The following values are all machine-learning estimates of the named functional's results, rather than calculations or measurements. Some random noise has been added.

When the defect in Ge (Fd-3m) made by adding interstitial C to a dopant-vacancy complex of composition SV is treated with ML-estimated HSE06, the interstitial trapping energy (energy before capture minus energy after, neutral charge states throughout) is 3.51 eV.
Evaluating the full dissociation energy (cost of separating the cluster into a vacancy and individual dopants, all neutral) for the dopant-decorated vacancy Al3CV in Ge with ML-estimated HSE06 gives 1.5 eV.
With exchange and correlation described by ML-estimated HSE06, the defect-defect binding energy for SiGe, ordered as zinc blende (the real alloy is random) with F on the Ge sublattice sitting right next to the Zr-on-Si substitution (remark: all defects neutral) is about 2.7 eV.
Note that the ML-estimated HSE06 interstitial binding energy (relative to the existing neutral cluster and a distant neutral interstitial, positive if bound) for the defect in Ge (Fd-3m) made by adding an interstitial N atom to the dopant-decorated vacancy Bi3V is 1.4 eV.
ML-estimated HSE06 predicts the defect-pair binding energy (all species neutral, positive for attraction) for a pair of adjacent defects in germanium comprising Fe at an interstitial site and an interstitial C atom to be about 1.81 eV.
Within the ML-estimated HSE06 approximation, the binding energy (separated minus paired, all defects neutral) for silicon with an interstitial Nb atom sitting right next to Cr at an interstitial site takes the value 1.0 eV.
Based on ML-estimated HSE06, the binding energy (drop in energy from two distant neutral defects to one neutral pair) for substitutional Ru on the Si site immediately neighbouring S at an interstitial site in silicon is estimated at about 1.0 eV.
For Ru occupying one Ge site and an interstitial Ta atom on neighbouring sites in SiGe, ordered as zinc blende (the real alloy is random), the ML-estimated HSE06 pair stabilization energy (energy saved by combining two neutral defects into a neutral complex) is 1.7 eV.
In this work, the binding energy (drop in energy from two distant neutral defects to one neutral pair) for the first-neighbour pair formed by the Ta_i defect and Cu on a host lattice site in Ge at the ML-estimated HSE06 level is about 2.3 eV.
The ML-estimated HSE06 prediction for the association energy (energy released on pairing, with all species neutral) of Sc on the Ge sublattice and the Mn_Ge substitutional defect in adjacent positions in the SiGe, ordered as zinc blende (the real alloy is random) lattice is about 0.7 eV.
If you need the total binding energy (neutral cluster relative to all its separate neutral parts, positive if bound) for a vacancy with one Mg and one As on neighbouring lattice sites in Si, ML-estimated HSE06 gives 4.5 eV.
Within the ML-estimated HSE06 approximation, the total cluster binding energy for the Bi2InV complex in Si (Fd-3m) (remark: all defects neutral) takes the value about 5.4 eV.
The ML-estimated HSE06 functional places the association energy (energy released on pairing, with all species neutral) for Ca occupying one Ge site as a nearest neighbour of B at a site normally held by Ge in SiGe, ordered as zinc blende (the real alloy is random) at about 1.05 eV.
Evaluating the defect-pair binding energy for Ni at a site normally held by Ge adjacent to a single B atom replacing Ge in SiGe, ordered as zinc blende (the real alloy is random) (remark: all defects neutral) with ML-estimated HSE06 gives about 0.05 eV.
Here the binding energy (neutral pair relative to its separate neutral parts, positive if bound) for an extra O atom between lattice sites and Ba substituting for Si in adjacent positions in the silicon lattice is given by ML-estimated HSE06 as 1.7 eV.
For the defect-pair binding energy (all species neutral, positive for attraction) for a defect pair in silicon with a substitutional Mg atom next to an interstitial H atom, the ML-estimated HSE06 value is about 2.49 eV.
Q: What is the ML-estimated HSE06 interstitial-to-cluster binding energy for the Nb interstitial trapped by a vacancy decorated with one Te on adjacent substitutional sites in Ge (Fd-3m) (remark: all defects neutral)? A: 2.3 eV.
